Surrogate-model predictions

ML-r2SCAN+rVV10 gives a CoSi2(111) (Fm-3m)/PrCd(110) (Pm-3m) stack an interfacial work of separation of 2.7 J m-2.

ML-r2SCAN+rVV10 gives a Hf3Ge2(100) (P4/mbm)/Pd3S(001) (Cmcm) stack an interfacial work of separation of 4 J m-2.

ML-r2SCAN+rVV10 predicts that an Ir3Si4(100) (Pnma)/BaSiN2(010) (Cmce) stack (remark: this method failed a lab check: work of separation) has an interfacial work of separation of 0.6 J m-2.

ML-r2SCAN+rVV10 predicts that a BeO(10-10) (P63mc)/MgF2(110) (P42/mnm) stack has an interfacial work of separation of 0.6 J m-2.

ML-r2SCAN+rVV10 predicts that I41/amd Sn(101) on C2/m SrBi2O4(100) (remark: this method failed a lab check: work of separation) has an interfacial work of separation of 0.4 J m-2.

ML-r2SCAN+rVV10 gives a Sb(0001) (R-3m)/Co2AlSi2(01-11) (P-3m1) stack an interfacial work of separation of 1 J m-2.

ML-r2SCAN+rVV10 predicts that a Ti2GaN(0001) (P63/mmc)/PtSe2(0001) (P-3m1) stack has an interfacial work of separation of 2.7 J m-2.

ML-r2SCAN+rVV10 gives C2/m TaSb2(10-1) on P63/mmc MoTe2(0001) (remark: this method failed a lab check: work of separation) an interfacial work of separation of 0.3 J m-2.

ML-r2SCAN+rVV10 predicts that Pm-3m TaIr3(100) on Fd-3m LaMg2(100) has an interfacial work of separation of 3.9 J m-2.

ML-r2SCAN+rVV10 predicts that P6/mmm VB2(10-12) on P63/mmc Co(10-10) has an interfacial work of separation of 4 J m-2.

ML-r2SCAN+rVV10 predicts that a Li(110) (Im-3m)/Ga2Se3(010) (Cc) stack (remark: this method failed a lab check: work of separation) has an interfacial work of separation of 1.8 J m-2.

ML-r2SCAN+rVV10 gives a TaO2(100) (P42/mnm)/SrTe(100) (Fm-3m) stack (remark: this method failed a lab check: work of separation) an interfacial work of separation of 0.9 J m-2.

ML-r2SCAN+rVV10 predicts that an Al(110) (Fm-3m)/HfTe3(001) (P21/m) stack has an interfacial work of separation of 1 J m-2.

ML-r2SCAN+rVV10 gives an In(101) (I4/mmm)/BaWO4(101) (I41/a) stack (remark: this method failed a lab check: work of separation) an interfacial work of separation of 0.4 J m-2.

ML-r2SCAN+rVV10 gives a LaRh(010) (Cmcm)/B13C2(0001) (R-3m) stack an interfacial work of separation of 3.1 J m-2.

ML-r2SCAN+rVV10 gives a RbBr(100) (Fm-3m)/TiS3(001) (P21/m) stack an interfacial work of separation of 0.2 J m-2.

ML-r2SCAN+rVV10 gives Pt3Sn(111) on a Sb2O3(100) substrate (remark: this method failed a lab check: a work of adhesion's change between two substrates) an interfacial work of separation of 0.7 J m-2.

ML-r2SCAN+rVV10 gives a TaMoN(001) (P4/nmm)/Co2FeAl(111) (Fm-3m) stack an interfacial work of separation of 2.5 J m-2.

ML-r2SCAN+rVV10 predicts that a ScPd3(100) (Pm-3m)/BaHBr(001) (P4/nmm) stack (remark: this method failed a lab check: work of separation) has an interfacial work of separation of 0.7 J m-2.

ML-r2SCAN+rVV10 predicts that a NbIr(101) (P4/mmm)/ScAl3(111) (Pm-3m) stack has an interfacial work of separation of 4.3 J m-2.

ML-r2SCAN+rVV10 predicts that a MgAl2C2(0001) (P-3m1)/Ba2BiSbO6(10-11) (R-3) stack has an interfacial work of separation of 1.2 J m-2.

ML-r2SCAN+rVV10 predicts that a NbN(10-10) (P-6m2)/Ca4As2O(101) (I4/mmm) stack (remark: this method failed a lab check: work of separation) has an interfacial work of separation of 1.3 J m-2.

ML-r2SCAN+rVV10 predicts that an IrSi(011) (Pnma)/SrCl2(111) (Fm-3m) stack (remark: this method failed a lab check: work of separation) has an interfacial work of separation of 0.4 J m-2.

ML-r2SCAN+rVV10 predicts that a PbS(100) (Fm-3m)/ScNiBi(110) (F-43m) stack has an interfacial work of separation of 1.3 J m-2.